Crystal & Space group & Functional & Remark & Result \\
\hline
SiGe(001)–YRh₂ interface & - & ML-r2SCAN with HSE06 band edges & this method failed a lab check & n-type Schottky barrier height 0.54 eV \\
Be₅NiS₆ & P4₂/mmc & ML-HSE06 & - & predicted band gap 2.27 eV \\